* C<sub>4</sub>H<sub>4</sub>Co<sub>3</sub>O<sub>10</sub>P<sub>2</sub> [P-1, triclinic]: ML-r2SCAN+U+rVV10 v<sub>l</sub> 5.22 km s⁻¹
* Ca<sub>2</sub>Cu<sub>4</sub>InSn [P-3m1, trigonal]: ML-r²SCAN v<sub>l</sub> 4.19 km s⁻¹
* Mg<sub>2</sub>Pt<sub>2</sub>Zn<sub>3</sub> [P-1, triclinic]: ML-r²SCAN v<sub>l</sub> 4.06 km s⁻¹
* W3Cu [Pm-3n]: ML-r²SCAN v<sub>l</sub> 5.11 km s⁻¹
* CuLaSn<sub>3</sub> [Cmmm, orthorhombic]: ML-r²SCAN v<sub>l</sub> 3.99 km s⁻¹
* CaIn<sub>2</sub>Pd<sub>3</sub>Zr<sub>3</sub> [Amm2, orthorhombic]: ML-r²SCAN v<sub>l</sub> 4.70 km s⁻¹
* AlBaIn<sub>3</sub> [I4mm, tetragonal]: ML-r²SCAN v<sub>l</sub> 3.58 km s⁻¹
* Tm4OsTe [Pnma, no. 62]: ML-r²SCAN v<sub>l</sub> 3.27 km s⁻¹
* BiLiO<sub>8</sub>Y<sub>5</sub> [C2/m, monoclinic]: ML-r²SCAN v<sub>l</sub> 5.58 km s⁻¹
* GaTi<sub>2</sub> [Cmcm, orthorhombic]: ML-r²SCAN v<sub>l</sub> 6.01 km s⁻¹
* AuPd<sub>5</sub>Se<sub>8</sub> [F-43m, cubic]: ML-r²SCAN v<sub>l</sub> 3.84 km s⁻¹
* GeInS<sub>3</sub> [C2/m, monoclinic]: ML-r2SCAN+rVV10 v<sub>l</sub> 3.74 km s⁻¹
* V17Te6S6O15 [C2/m]: ML-r²SCAN v<sub>l</sub> 5.00 km s⁻¹
* Ca<sub>2</sub>SiZn<sub>5</sub> [Cmcm, orthorhombic]: ML-r²SCAN v<sub>l</sub> 4.82 km s⁻¹
* SrCaY2Te4 [P2/m]: ML-r2SCAN+rVV10 v<sub>l</sub> 4.11 km s⁻¹
* Ga<sub>3</sub>O<sub>10</sub>RhSn<sub>4</sub> [P2, monoclinic]: ML-r2SCAN+rVV10 v<sub>l</sub> 4.30 km s⁻¹
* C<sub>3</sub>Cr<sub>3</sub>SiV<sub>2</sub> [Pnma, orthorhombic]: ML-r²SCAN v<sub>l</sub> 8.38 km s⁻¹
* NaO2 [Pnnm]: ML-r²SCAN v<sub>l</sub> 4.77 km s⁻¹
* La3Y2Fe3O12 [Ia-3d]: ML-r²SCAN v<sub>l</sub> 6.26 km s⁻¹
* AlCa<sub>2</sub>Ni [R3m, rhombohedral]: ML-r²SCAN v<sub>l</sub> 4.10 km s⁻¹
* As<sub>2</sub>O<sub>4</sub>Zn [P4<sub>2</sub>/mbc, tetragonal]: ML-r²SCAN v<sub>l</sub> 4.40 km s⁻¹
* BaCoCr<sub>2</sub>O<sub>8</sub> [C2/m, monoclinic]: ML-r2SCAN+U v<sub>l</sub> 4.54 km s⁻¹
* Er2ZnS4 [P21/m]: ML-r²SCAN v<sub>l</sub> 4.52 km s⁻¹
* La<sub>5</sub>S<sub>12</sub>Zr<sub>2</sub> [C2/m, monoclinic]: ML-r2SCAN+rVV10 v<sub>l</sub> 4.69 km s⁻¹
* Bi<sub>7</sub>PtRhSn [Fmm2, orthorhombic]: ML-r²SCAN v<sub>l</sub> 2.92 km s⁻¹
* InLa<sub>2</sub>NRu [P4/mmm, tetragonal]: ML-r²SCAN v<sub>l</sub> 4.30 km s⁻¹
* CGe<sub>3</sub>Sc<sub>5</sub> [P6<sub>3</sub>/mcm, hexagonal]: ML-r²SCAN v<sub>l</sub> 6.27 km s⁻¹
* Pb4SiO6 [Cc]: ML-r²SCAN v<sub>l</sub> 2.61 km s⁻¹
* C<sub>3</sub>N<sub>6</sub>Sc<sub>2</sub> [C2/m, monoclinic]: ML-r²SCAN v<sub>l</sub> 8.11 km s⁻¹
* ordered Hf<sub>0.2</sub>Ti<sub>0.8</sub>Rh [P4/mmm, tetragonal]: ML-r²SCAN v<sub>l</sub> 5.21 km s⁻¹
* BaO<sub>3</sub>P [P1, triclinic]: ML-r²SCAN v<sub>l</sub> 4.01 km s⁻¹
* CoAuAs [F-43m]: ML-r²SCAN v<sub>l</sub> 3.75 km s⁻¹